At the ML-r2SCAN+rVV10 level, Na4P21I (Cmcm) shows a glass limit of κ_lat of 0.65 W/m-K.

At the ML-r²SCAN level, AlRhLa4 (F-43m) (remark: probably metallic, and in good metals electrons carry most of the heat) shows a glass limit of κ_lat of 0.39 W/m-K.

According to ML-r²SCAN, SnIn3Y12 (P4/mmm) (remark: probably metallic, and in good metals electrons carry most of the heat) has a glass limit of κ_lat of 0.54 W/m-K.

According to ML-r²SCAN, Al6Sn6Ti (Immm) (remark: probably metallic, and in good metals electrons carry most of the heat) has a glass limit of κ_lat of 0.60 W/m-K.

According to ML-r²SCAN, Zr2HfCaP4 (P-3m1) (remark: probably metallic, and in good metals electrons carry most of the heat) has a glass limit of κ_lat of 1.0 W/m-K.

According to ML-r2SCAN+rVV10, VBa3S (Pm-3m) (remark: probably metallic, and in good metals electrons carry most of the heat) has a glass limit of κ_lat of 0.32 W/m-K.

According to ML-r²SCAN, RhTe3S6 (P6322) (remark: probably metallic, and in good metals electrons carry most of the heat) has a glass limit of κ_lat of 0.43 W/m-K.

At the ML-r²SCAN level, YCsAs2O7 (P-1) shows a glass limit of κ_lat of 0.70 W/m-K.

At the ML-r²SCAN level, Rh4PdNb (Cmmm) (remark: probably metallic, and in good metals electrons carry most of the heat) shows a glass limit of κ_lat of 1.2 W/m-K.

According to ML-r²SCAN, BaSrYb4Si6O20 (P21/m) has a glass limit of κ_lat of 1.2 W/m-K.

At the ML-r2SCAN+rVV10 level, Cu2Dy2Sb2Se5 (P-1) shows a glass limit of κ_lat of 0.49 W/m-K.

According to ML-r2SCAN+U, Cr2Mn3Si3O12 garnet has a glass limit of κ_lat of 1.9 W/m-K.

At the ML-r2SCAN+U level, HfAsTlO6 (P42nm) shows a glass limit of κ_lat of 1.3 W/m-K.

At the ML-r²SCAN level, ZrTa2C3 (Immm) (remark: probably metallic, and in good metals electrons carry most of the heat) shows a glass limit of κ_lat of 1.7 W/m-K.

According to ML-r²SCAN, PtSr2Si2 (C2/m) (remark: probably metallic, and in good metals electrons carry most of the heat) has a glass limit of κ_lat of 0.56 W/m-K.

According to ML-r²SCAN, TiAl6Mo5 (Cmmm) (remark: probably metallic, and in good metals electrons carry most of the heat) has a glass limit of κ_lat of 1.2 W/m-K.

At the ML-r2SCAN+rVV10 level, SnTl2Se3 (P-1) shows a glass limit of κ_lat of 0.25 W/m-K.

According to ML-r2SCAN+rVV10, Ca2RbBr5 (Immm) has a glass limit of κ_lat of 0.36 W/m-K.

According to ML-r²SCAN, Er2Bi6Sb6Pd15 (C2/m) (remark: probably metallic, and in good metals electrons carry most of the heat) has a glass limit of κ_lat of 0.50 W/m-K.

At the ML-r2SCAN+rVV10 level, C9H6O8Pb2 (P-1) shows a glass limit of κ_lat of 0.79 W/m-K.

At the ML-r2SCAN+U level, Pd2YCP2N6 (C2/m) shows a glass limit of κ_lat of 1.4 W/m-K.

According to ML-r²SCAN, MgBa2Se3O12 (R-3m) has a glass limit of κ_lat of 1.0 W/m-K.

At the ML-r²SCAN level, LaAg2ScO4 (P-3m1) shows a glass limit of κ_lat of 0.77 W/m-K.

At the ML-r²SCAN level, Ni12ScLa2Ca3 (P-1) (remark: probably metallic, and in good metals electrons carry most of the heat) shows a glass limit of κ_lat of 0.8 W/m-K.

At the ML-r²SCAN level, Cr3Ni2Te6 (P4mm) (remark: probably metallic, and in good metals electrons carry most of the heat) shows a glass limit of κ_lat of 0.46 W/m-K.

At the ML-r²SCAN level, RhNi4Zn4 (I4/mmm) (remark: probably metallic, and in good metals electrons carry most of the heat) shows a glass limit of κ_lat of 1.1 W/m-K.

According to ML-r²SCAN, MgZnS2O6 (P21/c) has a glass limit of κ_lat of 1.3 W/m-K.

At the ML-r2SCAN+rVV10 level, SnAgKTe2 (Pnma) shows a glass limit of κ_lat of 0.33 W/m-K.

At the ML-r²SCAN level, Zr3B2N2 (R3m) (remark: probably metallic, and in good metals electrons carry most of the heat) shows a glass limit of κ_lat of 2.1 W/m-K.

According to ML-r2SCAN+rVV10, Au6Fe4Ti5 (Pmn21) (remark: probably metallic, and in good metals electrons carry most of the heat) has a glass limit of κ_lat of 0.75 W/m-K.

At the ML-r²SCAN level, InCaGe (C2/m) (remark: probably metallic, and in good metals electrons carry most of the heat) shows a glass limit of κ_lat of 0.53 W/m-K.

At the ML-r²SCAN level, Zn2Pd3Sc2 (C2/m) (remark: probably metallic, and in good metals electrons carry most of the heat) shows a glass limit of κ_lat of 0.75 W/m-K.